Machine-learning estimates, not calculations

Task: estimate the surrogate r2SCAN+rVV10 result for Ti2O3 (11-20) on top of TaN (11-20) (P-62m).
Answer: work of separation (WoS) 2.7 J/m2

Task: estimate the surrogate r2SCAN+rVV10 result for HfGe2 (010) on top of BaF2 (111) (remark: this method failed a lab check: work of separation).
Answer: work of separation (WoS) 0.7 J/m2

Q: What does surrogate r2SCAN+rVV10 give for Cu2ZnSnS4 (001) on top of Cu2CdSnS4 (001)?
A: The work of separation (WoS) is 1 J/m2.

Q: What does surrogate r2SCAN+rVV10 give for TiW (110) [bcc (110)] on top of TaIr3 (110)?
A: The work of separation (WoS) is 5.8 J/m2.

Task: estimate the surrogate r2SCAN+rVV10 result for Pnma TiSi(001) on Cmc21 K2S3(100) (remark: this method failed a lab check: work of separation).
Answer: work of separation (WoS) 1.3 J/m2

Task: estimate the surrogate r2SCAN+rVV10 result for δ-NbN (100) on top of HgCdTe2 (001) [zincblende (100)] (remark: this method failed a lab check: work of separation).
Answer: work of separation (WoS) 0.8 J/m2

Task: estimate the surrogate r2SCAN+rVV10 result for a film of Ce (001) on AlF3 (01−12) (remark: this method failed a lab check: a work of adhesion's change between two substrates).
Answer: interfacial cleavage energy 1 J/m2

Q: What does surrogate r2SCAN+rVV10 give for ZrAl3 (001) on top of NiSi (111)?
A: The work of separation (WoS) is 3.6 J/m2.